Learned estimates of DFT results.

compound  theory  grain boundary segregation free energy [eV]
Se solute in Rh at 400 K  ML-r2SCAN  -1.17
Sn solute in Co at 650 K  ML-r2SCAN  -0.64
V solute in Co at 550 K  ML-r2SCAN  -0.18
H solute in Pt at 550 K  ML-r2SCAN  -0.14
Re solute in Cu at 700 K  ML-r2SCAN  -0.26
Sb solute in Cu at 450 K  ML-r2SCAN  -0.75
Fe solute in Al at 650 K  ML-r2SCAN  -0.35
Rh solute in Pd at 600 K  ML-r2SCAN  -0.11
Tc solute in Ir at 600 K  ML-r2SCAN  -0.06
Cl solute in Pd at 400 K  ML-r2SCAN  -0.91
La solute in Rh at 850 K  ML-r2SCAN  -1.78
In solute in Cu at 850 K  ML-r2SCAN  -0.54